Machine-learning estimates, not calculations

ML-predicted HSE06 gives a complex of the Si_Ge substitutional defect and the Mg_Ge substitutional defect at nearest-neighbour separation in quartz-type GeO2 a binding energy (positive if they attract) (Mg_Ge(-1) + Si_Ge(0) → Mg_Ge–Si_Ge(-1)) of 0.33 eV.
ML-predicted HSE06 predicts that a complex of a Zr atom occupying a Sc site and an extra, interstitial Na atom in cubic Sc2O3 [Ia-3] has a binding energy for Zr_Sc(-1) + Na_i(+1) → Zr_Sc–Na_i(0) of 0.6 eV.
ML-HSE06 predicts that Sn on W's site next to Zn on W's site in bulk 2H-WS2 has a binding energy with pair and constituents neutral of 0.38 eV.
ML-HSE06 predicts that the B_Ga-Be_Ga pair in zinc-blende GaAs [F-43m] has a binding energy (positive if they attract) (between neutral defects) of -0.07 eV.